Provenance: each value below was estimated by a machine-learned model emulating the named method, and none was calculated or measured. Some random noise has been added.

The predicted binding energy of the complex for neutral defects (positive if bound) for a Cd–Ru defect pair (Cd<sub>Ge</sub>–Ru<sub>Si</sub>) in zincblende SiGe (chemically ordered alloy), using surrogate HSE06, is 0.8 eV.
In this work, the binding energy (positive if bound) for neutral pair from neutral constituents for Ga on Ge's site next to interstitial Fe in zinc-blende SiGe (F-43m, an ordered alloy) at the surrogate HSE06 level is 1.1 eV.
If surrogate HSE06 is used for a complex of a substitutional Al impurity at the Ge site and a substitutional Se impurity at the Si site in zinc-blende Si0.5Ge0.5 (ordered alloy), the resulting binding energy (positive if they attract) (between neutral defects) is 1.9 eV.
In surrogate HSE06, the total binding energy associated with a dopant-vacancy complex of composition CZnV in Ge (remark: all defects neutral) is about 1.3 eV.
Modelling the nitrogen–aluminum complex (N_i–Al_Si) in zinc-blende SiGe (F-43m, no. 216, an ordered alloy) with surrogate HSE06, one finds that the binding energy (positive = bound) for neutral pair from neutral constituents is 1.3 eV.
The full dissociation energy (cost of separating the cluster into a vacancy and individual dopants, all neutral) obtained with surrogate HSE06 for the vacancy-centred Al2V cluster in germanium is 1.1 eV.
